# Values estimated by a neural network

TiSi/SiGe (110) interface | ML-r²SCAN with HSE06 band edges (remark: this method failed a lab check) | n-SBH 0.61 eV
NbAu2/ZnTe (001) interface | ML-r²SCAN with HSE06 band edges (remark: this method failed a lab check) | n-SBH 1.31 eV
MgB2 on AlGaN2(0001) | ML-r²SCAN with HSE06 band edges (remark: this method failed a lab check) | n-SBH 1.64 eV
VSb2/4H-SiC (000-1) interface | ML-r²SCAN with HSE06 band edges (remark: this method failed a lab check) | n-SBH 1.52 eV
PdPb2/β-Ga2O3 (-201) interface | ML-r²SCAN with HSE06 band edges (remark: this method failed a lab check) | n-SBH 0.61 eV
WN/InAlP2 (001) interface | ML-r²SCAN with HSE06 band edges (remark: this method failed a lab check) | n-SBH 0.95 eV
RhPb on F-terminated diamond(111) | ML-r²SCAN with HSE06 band edges (remark: this method failed a lab check) | n-SBH 0.79 eV
TiC/ZnO (0001) interface | ML-r²SCAN with HSE06 band edges (remark: this method failed a lab check) | n-SBH -0.35 eV
VNi3/GaAs (110) interface | ML-r²SCAN with HSE06 band edges (remark: this method failed a lab check) | n-SBH 0.53 eV
Ti5Sn3/GaAs (110) interface | ML-r²SCAN with HSE06 band edges (remark: this method failed a lab check) | n-SBH 0.51 eV
Pd2As/AlGaN2 (000-1) interface | ML-r²SCAN with HSE06 band edges (remark: this method failed a lab check) | n-SBH 2.99 eV
V/diamond (001) interface | ML-r²SCAN with HSE06 band edges (remark: this method failed a lab check) | n-SBH 3.78 eV
ScRu/InGaP2 (110) interface | ML-r²SCAN with HSE06 band edges (remark: this method failed a lab check) | n-SBH 0.72 eV
Au3Cu/Ge (111) interface | ML-r²SCAN with HSE06 band edges (remark: this method failed a lab check) | n-SBH 0.69 eV
HfGa3/ZnO (0001) interface | ML-r²SCAN with HSE06 band edges (remark: this method failed a lab check) | n-SBH -0.92 eV
VB2 on AlSb(001) | ML-r²SCAN with HSE06 band edges (remark: this method failed a lab check) | n-SBH 0.91 eV
ZrIr3/α-Ga2O3 (0001) interface | ML-r²SCAN with HSE06 band edges (remark: this method failed a lab check) | n-SBH 0.60 eV
HfRh on CdTe(001) | ML-r²SCAN with HSE06 band edges (remark: this method failed a lab check) | n-SBH 0.33 eV
IrSn on 6H-SiC(000-1) | ML-r²SCAN with HSE06 band edges (remark: this method failed a lab check) | n-SBH 1.16 eV
FeSn on Ge(001) | ML-r²SCAN with HSE06 band edges (remark: this method failed a lab check) | n-SBH 0.56 eV
La3In/SiGe (001) interface | ML-r²SCAN with HSE06 band edges (remark: this method failed a lab check) | n-SBH 0.30 eV
Hf/AlGaN2 (000-1) interface | ML-r²SCAN with HSE06 band edges (remark: this method failed a lab check) | n-SBH 1.00 eV
Pt2Sn3/ZnSe (001) interface | ML-r²SCAN with HSE06 band edges (remark: this method failed a lab check) | n-SBH 1.14 eV
Nb2Se3 on β-Ga2O3(-201) | ML-r²SCAN with HSE06 band edges (remark: this method failed a lab check) | n-SBH 0.15 eV
VPt2/β-Ga2O3 (001) interface | ML-r²SCAN with HSE06 band edges (remark: this method failed a lab check) | n-SBH 0.41 eV
Mg2La/diamond (001) interface | ML-r²SCAN with HSE06 band edges (remark: this method failed a lab check) | n-SBH 4.35 eV
HfSi/GaN (000-1) interface | ML-r²SCAN with HSE06 band edges (remark: this method failed a lab check) | n-SBH 0.50 eV
W5Si3/AlSb (001) interface | ML-r²SCAN with HSE06 band edges (remark: this method failed a lab check) | n-SBH 0.96 eV
RhPb2/Si (111) interface | ML-r²SCAN with HSE06 band edges (remark: this method failed a lab check) | n-SBH 0.63 eV
Ta2Ni on Si(110) | ML-r²SCAN with HSE06 band edges (remark: this method failed a lab check) | n-SBH 0.49 eV
FeB4/CdTe (001) interface | ML-r²SCAN with HSE06 band edges (remark: this method failed a lab check) | n-SBH 0.36 eV
Ni2Ge on Si(001), with segregated Er | ML-r²SCAN with HSE06 band edges (remark: this method failed a lab check; 4f levels left out) | n-SBH 0.36 eV